Compound	Symmetry	System	Method	Remark	Result
a-Ge–As–Se (16 at.% Ge, 17 at.% As and 67 at.% Se)	-	-	ML-HSE06	a learned potential made the glass	predicted electronic band gap ignoring tail states 2.36 eV
orthorhombic CoPd4Au	Pmmm	-	ML-r2SCAN	-	modulus of rigidity 54 GPa
monoclinic CeAl4InCu2Se10	C2	-	ML-HSEsol	-	predicted electronic band gap 2.33 eV
tetragonal BiNdO4	I41md	-	ML-r2SCAN	without LO-TO splitting	maximum zone-center phonon frequency (no LO-TO splitting) 656 cm-1
Mo2N/Si (100) contact	-	-	ML-r2SCAN	-	γ_int 1.05 J m-2
monoclinic Y5Si2	C2/c	Si–Y exchange defect, charge: 0	ML-r2SCAN	-	formation energy of a close antisite pair 3.91 eV
MgS0.0625Te0.9375/MgTe on CdTe(001)	-	-	ML-HSE06+SOC	this method failed a lab check	conduction band discontinuity ΔE_c (positive if higher in MgTe) 0.11 eV
a-SiO2/Ti3Si interface	-	-	ML-r2SCAN	a learned potential made the glass	W_sep (unrelaxed) 2.31 J m-2
monoclinic GdSbBr6	C2	-	ML-r²SCAN+rVV10	-	effective hole mass 1.61 mₑ
film of Mn3Ga (001) (I4/mmm) on MoO3 (100) (Pnma)	-	-	ML-r²SCAN+rVV10 with HSE06 band edges	this method failed a lab check	electron Schottky barrier 0.23 eV
a-Si-Sr-B-O-N (cation ratio Si:Sr:B = 73:23:4, N/(N+O) = 0.47)	-	-	ML-r²SCAN with HSE06's shift	a learned potential made the glass; this method failed a lab check	predicted E_Tauc 4.97 eV
rhombohedral Sr3Mo5Pb2F30	R-3	-	ML-r²SCAN+U	-	effective hole mass 24.7 mₑ
cubic elemental rhodium	Fm-3m	dilute Fe dopant	ML-r2SCAN	-	solution energy relative to the elemental solute -0.39 eV
a-Hf0.45Si0.29B0.26Ox	-	-	ML-r²SCAN+rVV10	a learned potential made the glass	Young modulus 85 GPa
triclinic Y11Al14Fe7Pd	P-1	(100)-oriented surface	ML-r2SCAN	-	vacuum work function 3.55 eV
monoclinic Nb2WSePt5	Cm	-	ML-HSE06	-	predicted electronic band gap 0.00 eV